Estimated by a model fitted to DFT

P6/mmm YCu5(0001) on P42/mbc SeO2(100); ML-r²SCAN+rVV10 (remark: this method failed a lab check: work of separation); work of separation per unit area 2.7 J m-2
Pnma Sr2Sn(100) on Pnma SrCO3(101); ML-r²SCAN+rVV10; work of separation per unit area 1.1 J m-2
Ti6Ge5(010) deposited on Hf5Si3(10-10); ML-r²SCAN+rVV10; work of separation per unit area 4.6 J m-2
Fd-3m TiW(100) [bcc (100)] on P63/mmc VP(10-10); ML-r²SCAN+rVV10; work of separation per unit area 4.2 J m-2
Fm-3m ZrC(100) on Pm-3n V3Si(100); ML-r²SCAN+rVV10; work of separation per unit area 3.4 J m-2
Au(100) deposited on ZnWO4(110); ML-r²SCAN+rVV10 (remark: this method failed a lab check: work of separation); work of separation per unit area 0.7 J m-2
NbRu(101) deposited on Ti3Al(0001); ML-r²SCAN+rVV10; work of separation per unit area 4.6 J m-2
CaF2(110) deposited on Se(10-10); ML-r²SCAN+rVV10; work of separation per unit area 0.2 J m-2
hexagonal La(0001) deposited on BaTiSi3O9(0001); ML-r²SCAN+rVV10 (remark: this method failed a lab check: work of separation); work of separation per unit area 1.8 J m-2
TiAl(101) bonded to molybdenum disilicide-structured WSi2(001); ML-r²SCAN+rVV10 (remark: this method has passed no lab check, and failed one on pairs that react); interface separation energy 3.6 J m-2
CoSi2(111) deposited on hexagonal GaN(0001)A; ML-r²SCAN+rVV10 (remark: this method failed a lab check: work of separation); work of separation per unit area 3.6 J m-2
Ta5Si3(101) deposited on PrB6(111); ML-r²SCAN+rVV10; work of separation per unit area 3 J m-2
ZrSi(010) deposited on ScNiBi(100); ML-r²SCAN+rVV10 (remark: this method failed a lab check: work of separation); work of separation per unit area 2.4 J m-2
ScRh3(111) deposited on LaMg3(111); ML-r²SCAN+rVV10; work of separation per unit area 3.4 J m-2
TaB(010) deposited on CuSe2(001); ML-r²SCAN+rVV10; work of separation per unit area 3.8 J m-2
hexagonal CdS(11-20) deposited on BaTe(100); ML-r²SCAN+rVV10; work of separation per unit area 0.8 J m-2
V3B4(001) deposited on MgF2(100); ML-r²SCAN+rVV10 (remark: this method failed a lab check: work of separation); work of separation per unit area 1.1 J m-2
Pt(100) deposited on AlInP2(112) [zincblende (110)]; ML-r²SCAN+rVV10 (remark: this method failed a lab check: work of separation); work of separation per unit area 3.6 J m-2
Zn(0001) bonded to C40-structured VSi2(11−21); ML-r²SCAN+rVV10 (remark: this method has passed no lab check, and failed one on pairs that react); interface separation energy 1.8 J m-2
WC(10-11) deposited on Ni3Sn4(100); ML-r²SCAN+rVV10; work of separation per unit area 3.6 J m-2
LaS(100) deposited on MgPd(100); ML-r²SCAN+rVV10; work of separation per unit area 2.1 J m-2
W2B(101) deposited on MgO(100); ML-r²SCAN+rVV10 (remark: this method failed a lab check: work of separation); work of separation per unit area 1 J m-2
t-HfO2(001) deposited on hexagonal CdSe(10-10); ML-r²SCAN+rVV10; work of separation per unit area 0.8 J m-2
PrCd(110) deposited on Na(100); ML-r²SCAN+rVV10; work of separation per unit area 0.8 J m-2
NdSb(100) deposited on Al(110); ML-r²SCAN+rVV10; work of separation per unit area 1.1 J m-2
Ar(100) deposited on AgInTe2(110); ML-r²SCAN+rVV10; work of separation per unit area 0.1 J m-2
VRh3(111) deposited on CoSi2(110); ML-r²SCAN+rVV10; work of separation per unit area 4.6 J m-2
LaPd3(100) deposited on BiOCl(001); ML-r²SCAN+rVV10 (remark: this method failed a lab check: work of separation); work of separation per unit area 0.8 J m-2
Cu(111) deposited on Y5Si3(0001); ML-r²SCAN+rVV10; work of separation per unit area 2.5 J m-2
P63/mmc Sr(0001) on Fm-3m K2S(110); ML-r²SCAN+rVV10 (remark: this method failed a lab check: work of separation); work of separation per unit area 0.5 J m-2
ZrGeTe4(010) deposited on HfPdSn(110); ML-r²SCAN+rVV10; work of separation per unit area 1.2 J m-2
Pm-3m ScAl3(111) on P42/mnm SnO2(101); ML-r²SCAN+rVV10 (remark: this method failed a lab check: work of separation); work of separation per unit area 4.2 J m-2